Estimated by a model fitted to DFT

estimated HSE06 predicts that Ag at a Ga site paired with substitutional Mg on the Ga sublattice in zinc-blende GaAs (space group F-43m) (remark: shallow levels aren't counted) has a transition level above valence band (-2/-3) of 0.94 eV. estimated HSE06 predicts that a nearest-neighbor pair of Li replacing a Ga atom and Ba replacing a Ga atom in hexagonal GaN has a binding energy (positive if they attract) (Ba_Ga(-1) + Li_Ga(-2) → Ba_Ga–Li_Ga(-3)) of -0.51 eV. ML-HSE06 predicts that the +1 state of Sb(i) in θ-Al2O3 has a migration barrier of 0.5 eV. ML-predicted HSE06 gives K substituting for Hf next to a single Sr atom replacing Hf in m-HfO2 a charge-neutral pair binding energy of 1.67 eV. surrogate r2SCAN gives the +2 state of Fe_int in WSe2 (bulk 2H) a kinetic barrier to long-range diffusion of 0.95 eV. ML-estimated r2SCAN predicts that Au_int in charge state 0 in BN (space group F-43m) (zinc-blende) has a migration barrier of 1.21 eV. ML-estimated r2SCAN predicts that Fe hopping via vacancies in SiC (space group F-43m) (3C, on C's site, paired with a vacancy of C, charge +1) has an energy barrier for diffusion (excluding formation) of 5.73 eV. ML-r2SCAN gives H hopping via vacancies in TaN (space group P-6m2) (WC-type, on Ta's site, paired with a vacancy of Ta) a migration enthalpy of 3.07 eV. surrogate HSE06 predicts that the In_Hf-La_Si complex in hafnon, HfSiO4 has a binding energy, neutral complex from neutral partners of 1.3 eV. ML-r2SCAN gives C(O) diffusing via V(O) carrying total charge -2 in SnO (tetragonal) a migration barrier of 2.05 eV. ML-estimated HSE06 predicts that Hf on Ti's site next to interstitial N in rutile TiO2 (remark: shallow levels aren't counted) has a thermodynamic charge transition level (0/-1) from the valence band of 2.03 eV. ML-predicted HSE06 predicts that the Al_Ga-Y_Ga pair in In0.5Ga0.5As, with In and Ga in alternate (001) planes (the real alloy is mostly random) has a binding energy (positive if they attract) (Fermi level at the valence band's top) of -0.01 eV. estimated HSE06 predicts that the nearest-neighbour pair of a vacant N site and Sn on the Al sublattice in wurtzite AlN (remark: shallow levels aren't counted) has a -1/-2 level, VBM-referenced of 4.76 eV. ML-HSE06 predicts that Mo on Ga's site next to Sc on Ga's site in monoclinic Ga2O3 has an equilibrium binding energy at mid-gap of 0.04 eV. ML-HSE06 predicts that the P-on-O substitution and interstitial Mn on neighbouring sites in hexagonal GeO2 has a stabilization energy of the pair in P_O(-1) + Mn_i(0) → P_O–Mn_i(-1) of 0.91 eV. ML-predicted HSE06 predicts that the As_Mg-Be_Mg pair in B1 MgO (remark: shallow levels aren't counted) has a ε(-1/-2) above the valence band maximum of 6.14 eV. ML-estimated HSE06 predicts that the nearest-neighbour configuration of a single Ta atom replacing Al and Sn substituting for Al in zinc-blende AlAs (space group F-43m) (remark: shallow levels aren't counted) has a transition level for +3/+2 relative to the VBM of 0.56 eV. surrogate HSE06 predicts that Ca at a site normally held by La as a nearest neighbour of Ti at a site normally held by La in hexagonal La2O3 (space group P-3m1) (remark: shallow levels aren't counted) has a transition level below conduction band (+1/0) of 4.64 eV. ML-HSE06 gives calcium substituting for silicon paired with antimony substituting for silicon in β-Si3N4 a neutral complex dissociation energy of 3.84 eV. surrogate r2SCAN predicts that In migration by the interstitial mechanism in CdTe (space group F-43m) (zinc-blende, charge +1) has a migration barrier of 0.87 eV. surrogate HSE06 gives As on Si's site next to interstitial Cu in zinc-blende SiGe (space group F-43m) (an ordered alloy) an association energy for As_Si(+1) + Cu_i(-1) → As_Si–Cu_i(0) of 0.55 eV. ML-estimated r2SCAN predicts that Ru_int(+2) in BeO (wurtzite) has a migration barrier of 2.34 eV. ML-HSE06 predicts that the As_Si-P_O pair in alpha-quartz SiO2 (space group P3221) (remark: shallow levels aren't counted) has a ε(+3/+2) − E_V of 0.31 eV. estimated HSE06 gives the nearest-neighbour configuration of the Be-on-Zr substitution and the Sr-on-Zr substitution in monoclinic ZrO2 a binding energy (positive if they attract) (Be_Zr(0) + Sr_Zr(-2) → Be_Zr–Sr_Zr(-2)) of 1.71 eV.